1. NaO₄Rb₃Ti [#14]: ML-DFT (r2SCAN) modulus of elasticity in shear 15.9 GPa
2. F₂Ge₂LiO₄Rb [#1]: ML-r²SCAN+rVV10 modulus of elasticity in shear 21.1 GPa
3. BMgTe₃ [#221]: ML-r²SCAN+rVV10 modulus of elasticity in shear 12.7 GPa
4. CrHf₄SeTe₂₆V₂ [#35]: ML-DFT (r2SCAN) modulus of elasticity in shear 10.3 GPa
5. As₄La [#14]: ML-r²SCAN+rVV10 modulus of elasticity in shear 30.0 GPa
6. As₂CaHfPt₂ [#59]: ML-DFT (r2SCAN) modulus of elasticity in shear 38.7 GPa
7. Na3PS4 [Pmn21]: ML-DFT (r2SCAN) modulus of elasticity in shear 8.1 GPa
8. N₂₀Na₄ScZr₁₅ [#83]: ML-DFT (r2SCAN) modulus of elasticity in shear 149 GPa